At the ML-HSE06 level, the (100) surface of SrCuS2 (Pnma) (from the bulk band edges) shows a valence band maximum below the vacuum level of 5.53 eV.